Neither calculated nor measured, every value below is a machine-learned model's estimate of what the named method would find. Some random noise has been added.

As for Pt on Ga's site next to Te on As's site in CuAu-I ordered InGaAs2 (P-4m2, an ordered alloy), the association energy (neutral pair from neutral constituents, positive means attraction) with ML-HSE06 comes out at about 0.8 eV.
The entry for a Ni dopant on an Al site adjacent to an Ag interstitial defect in rhombohedral LaAlO₃ (R3̄c) records the ML-HSE06 binding energy (positive if they attract) (between neutral defects) as 1.3 eV.
The entry for interstitial Ru at an interface site in the ErZn<sub>12</sub>/SiGe (110) stack (remark: an idealized interface) records the ML-r2SCAN energy of segregation (dopant at the optimal interface site minus dopant in the semiconductor) as -2.2 eV.
The binding energy (positive if they attract) (between neutral defects) that ML-HSE06 assigns to Te on Si's site next to interstitial Cu in diamond cubic Si (Fd-3m) is 0.1 eV.
The entry for a Zr–Pd defect pair (Zr_Ge–Pd_Ge) in zincblende SiGe (#216, ordered alloy structure) records the ML-HSE06 Eb (energy cost of separating the pair) for neutral defects as 0.8 eV.
We report the ML-r2SCAN best-site segregation energy for the Hf interstitial at the interface that Si (111) forms with YGa<sub>2</sub> (remark: an idealized interface) as -1.2 eV.
In this work, the pairing energy (neutral defects, > 0 is attractive) for C on N's site next to interstitial Au in BN (F-43m) at the ML-HSE06 level is 3.72 eV.
Our ML-HSE06 estimate of the binding energy (positive if they attract) (between neutral defects) for the carbon–lithium complex ($\mathrm{C_{i}}$–$\mathrm{Li_{i}}$) in anatase TiO$_2$ is 1.63 eV.
For a system consisting of C-ended ζ-Fe2N-type W<sub>2</sub>C (110) covered first with 3.8e14 atoms/cm² of Mn and then with In (101) (remark: this method has passed no lab check, and failed one on pairs that react), the ML-r2SCAN+rVV10 relaxed adhesion energy (work per area to split the interface, minimized over which surface keeps the impurity) is 2.3 J/m².
For the Al_Si substitutional defect at an interface site in the Er<sub>5</sub>Si<sub>3</sub>/Si (111) stack (remark: an idealized interface), the ML-r2SCAN interfacial dopant segregation energy is -1.2 eV.
ML-r2SCAN interface segregation energy (lowest-energy interface site minus semiconductor bulk site) for an interstitial Cr atom at the buried interface of a-B<sub>0.9</sub>Hf<sub>0.1</sub>O<sub>1.55</sub>-covered Si (100) (remark: an idealized interface; a learned potential made the glass): 0.3 eV.
For niobium in an interstitial position complexed with germanium-site tungsten in zinc-blende Si0.5Ge0.5 (F-43m, modeled as an ordered alloy), we find the ML-HSE06 binding energy (positive if they attract) (between neutral defects) to be about 1.8 eV.
If ML-r2SCAN is used for the B interstitial at the interface between Yb and Si (110) (remark: an idealized interface), the resulting segregation energy (final minus initial energy as the dopant leaves the semiconductor interior for the best interface site) is about -3.2 eV.
This section concerns an interface holding 0.64 ML of N between Ag (111) and rhombohedral perovskite-type LaAlO<sub>3</sub> (10-14) (remark: this method failed a lab check: a work of adhesion's change between two substrates), whose relaxed separation work in ML-r2SCAN+rVV10 is about 0.30 J/m².
In the ML-r2SCAN+rVV10 description of the interface between Bi (0001) and MnP-type NiGe (011) containing C at a dose of 1.3e15 cm^-2 (remark: this method has passed no lab check, and failed one on pairs that react), the film-substrate work of separation (including relaxation, with the impurity remaining on the surface where it is more stable) is about 0.6 J/m².
